Within ML-r2SCAN+rVV10, a film of orthorhombic Cu2SnTe3 (101) on rhombohedral Sb (0001) is found to have a contact potential of 0.2 eV. Within ML-r2SCAN meta-GGA, Ba2Au5Zn5 (Amm2) is found to have a universal anisotropy index of 0.3.